Estimated by a model fitted to DFT

Calculations on Pm-3m TaIr3(100) on P4/nmm LaCuOSe(102) with estimated r2SCAN+rVV10 (remark: this method failed a lab check: work of separation) yield a separation work of 2.52 J m-2.
Calculations on Pnnm NiSb2(010) on P63/mmc Hf(0001) with estimated r2SCAN+rVV10 yield a separation work of 2.58 J m-2.
With estimated r2SCAN+rVV10, we obtain for P63/mmc Mg(10-10) on P-3m1 SiTe2(0001) a separation work of 1.19 J m-2.
Calculations on the rhombohedral GaBO3(10-14)/cubic KBr(100) interface with estimated r2SCAN+rVV10 yield a separation work of 0.42 J m-2.
Calculations on the orthorhombic TiSi(110)/tetragonal InBi(102) interface with estimated r2SCAN+rVV10 yield a separation work of 1.28 J m-2.
With estimated r2SCAN+rVV10, we obtain for the cubic Nb3Te(100)/cubic V3Ge(100) interface a separation work of 3.9 J m-2.
With estimated r2SCAN+rVV10, we obtain for the orthorhombic In4Se3(010)/cubic SrS(100) interface a separation work of 0.28 J m-2.
Calculations on the cubic Pb(100)/monoclinic Hf2Te(001) interface with estimated r2SCAN+rVV10 yield a separation work of 0.92 J m-2.
With estimated r2SCAN+rVV10, we obtain for the TiSi2(001) (Cmcm)/orthorhombic Pd3Te2(010) interface a separation work of 2.43 J m-2.
Calculations on the tetragonal CuAu(001)/tetragonal Zr2Si(001) interface with estimated r2SCAN+rVV10 yield a separation work of 3.88 J m-2.
With estimated r2SCAN+rVV10, we obtain for Im-3m W(110) on P212121 Ag2SiO3(011) (remark: this method failed a lab check: work of separation) a separation work of 2.66 J m-2.
Calculations on R-3m B6As(0001) on Fm-3m Be2C(111) with estimated r2SCAN+rVV10 yield a separation work of 1.74 J m-2.
Calculations on the cubic ZnS(100)/tetragonal ZnGa2Se4(100) interface with estimated r2SCAN+rVV10 yield a separation work of 1.04 J m-2.
Calculations on the cubic LaMg(100)/rhombohedral RbSmS2(10-11) interface with estimated r2SCAN+rVV10 (remark: this method failed a lab check: work of separation) yield a separation work of 1.06 J m-2.
Calculations on R-3m HgIn(11-20) on F-43m ScPtSb(110) with estimated r2SCAN+rVV10 (remark: this method failed a lab check: work of separation) yield a separation work of 1.51 J m-2.
Calculations on Pm-3m NbO(100) on Cmcm HfGe2(010) with estimated r2SCAN+rVV10 yield a separation work of 3.48 J m-2.
Calculations on the cubic Ir2P(110)/tetragonal CuBSe2(101) interface with estimated r2SCAN+rVV10 (remark: this method failed a lab check: work of separation) yield a separation work of 1.98 J m-2.
With estimated r2SCAN+rVV10, we obtain for the hexagonal BaAg5(11-21)/cubic Nb3Ge(100) interface a separation work of 2.32 J m-2.
With estimated r2SCAN+rVV10, we obtain for the cubic CaS(100)/hexagonal InGaO3(0001) interface a separation work of 0.76 J m-2.
Calculations on the trigonal Ni2In3(0001)/orthorhombic SrCaGe(100) interface with estimated r2SCAN+rVV10 (remark: this method failed a lab check: work of separation) yield a separation work of 1.47 J m-2.
With estimated r2SCAN+rVV10, we obtain for the trigonal HfTe2(0001)/orthorhombic PdGe(111) interface a separation work of 0.92 J m-2.
With estimated r2SCAN+rVV10, we obtain for Pm-3m YMg(111) on Cmce CoGe2(110) a separation work of 2.86 J m-2.
With estimated r2SCAN+rVV10, we obtain for the tetragonal In(110)/orthorhombic CsCuO(100) interface (remark: this method failed a lab check: work of separation) a separation work of 0.65 J m-2.
With estimated r2SCAN+rVV10, we obtain for the cubic Ti2C(100)/cubic Ti3AlN(110) interface a separation work of 3.88 J m-2.